Estimated by a model fitted to DFT

As on O's site next to Zr on Hf's site in monoclinic HfO2 (space group P21/c) was studied in ML-predicted HSE06, where its binding energy of the complex for (As$_{O}$–Zr$_{Hf}$)′ from As$_{O}$′ + Zr$_{Hf}^{×}$ (positive if bound) equals 0.09 eV.

A Fe-on-Al substitution paired with a Zn-on-Al substitution in wurtzite aluminum nitride was studied in ML-predicted HSE06, where its binding energy of the complex for neutral pair from neutral constituents (positive if bound) equals 0.34 eV.

A Pt-on-C substitution paired with a Sn-on-C substitution in 3C-silicon carbide was studied in ML-HSE06, where its binding energy of the complex for (Pt$_{C}$–Sn$_{C}$)$^{×}$ from Pt$_{C}^{×}$ + Sn$_{C}^{×}$ (positive if bound) equals 0.44 eV.